Estimated by a model fitted to DFT

Cu₃Sn(100) on PbF₂(111) by ML-predicted r2SCAN+rVV10 (remark: this method failed a lab check: work of separation) => interfacial work of separation 0.47 J/m2
Fm-3m NbN(100) on P-4m2 HgCdTe2(001) [zincblende (100)] by ML-predicted r2SCAN+rVV10 (remark: this method failed a lab check: work of separation) => interfacial work of separation 0.84 J/m2
AgScO₂(011̄2) on CdZnTe₂(001) [zincblende (100)] by ML-predicted r2SCAN+rVV10 => interfacial work of separation 0.7 J/m2
SrTl(110) on Cu₆Sn₅(001) by ML-predicted r2SCAN+rVV10 => interfacial work of separation 1.61 J/m2
body-centered cubic W(110) on YbHg(111) by ML-predicted r2SCAN+rVV10 => interfacial work of separation 2.61 J/m2
GeO₂(0001) (quartz structure) covered by Cd(0001) by ML-predicted r2SCAN+rVV10 (remark: this method failed a lab check: a work of adhesion's change between two substrates) => interfacial work of separation 0.42 J/m2
SrSiO₃(111̄) on t-ZrO₂(100) by ML-predicted r2SCAN+rVV10 => interfacial work of separation 0.83 J/m2
LaCuOSe(101) on CaMg₂Sb₂(0001) by ML-predicted r2SCAN+rVV10 => interfacial work of separation 0.94 J/m2